Q: What does ML-r²SCAN give for Tc2YZnO6 (P21/c)?
A: The estimated band gap is 0.94 eV.

Q: What does ML-r²SCAN+rVV10 give for a dilute Ni solute in Bi (C2/m)?
A: The heat of solution from its element is 1.30 eV.

Task: estimate the ML-HSE result for Mg_Al in Al2BiSb (I-42d, no. 122) (remark: further charges may be stable).
Answer: transition level above valence band (0/-1) 0.02 eV

Task: estimate the ML-r²SCAN result for crystalline IrTa on an amorphous HfO2 substrate, with 2 O/nm² at the interface (remark: a learned potential made the glass; this method failed a lab check).
Answer: effective work function 4.31 eV

Q: What does ML-r²SCAN give for YAg2Al2 (I4/mmm, no. 139)?
A: The plasma frequency is 6.01 eV.

Q: What does ML-DD-RSH-CAM give for Sn_Mn in BaMnSnS4 (Fdd2, no. 43) (remark: further charges may be stable)?
A: The transition level above valence band (+1/0) is 1.89 eV.

Task: estimate the ML-r²SCAN result for AlSr on an amorphous HfO2 substrate, with 4.5 O/nm² at the interface (remark: a learned potential made the glass).
Answer: unrelaxed work of separation 2.75 J/m²

Task: estimate the ML-r²SCAN+U result for Co3TaO6 (R3, no. 146).
Answer: shear modulus 78 GPa

Q: What does ML-r²SCAN give for a PdSi contact on ZnO(000-1)?
A: The interface energy is -0.39 J/m².

Task: estimate the ML-r²SCAN result for TbGd3C3 (I-43d, no. 220).
Answer: mean linear thermal expansion at 300 K 10.3 ppm/K

Task: estimate the ML-HSE result for Ga33Te27Ge24Si16 glass (remark: a learned potential made the glass).
Answer: estimated gap without tail states 1.65 eV

Task: estimate the ML-r²SCAN result for the (105) V4Ge3Be surface (P4/mmm, no. 123).
Answer: work function 4.46 eV

Task: estimate the ML-r²SCAN+rVV10 result for tetragonal MoO2(101) deposited on hexagonal Ru(0001) (remark: this method failed a lab check).
Answer: work of separation 3.26 J/m²

Task: estimate the ML-r²SCAN with HSE06 band edges result for Cl_S in BaPd2S4 (P21/m, no. 11) (remark: further charges may be stable).
Answer: transition level above valence band (+1/0) 0.67 eV

Task: estimate the ML-r²SCAN+rVV10 with HSE06 band edges result for Fm-3m Al(110) on Ia-3 In2O3(110) (remark: this method failed a lab check).
Answer: electron barrier -0.51 eV

Task: estimate the ML-r²SCAN+rVV10 result for Ir(111) deposited on rock salt-structured TiC(110) (remark: this method failed a lab check).
Answer: work of separation 5.30 J/m²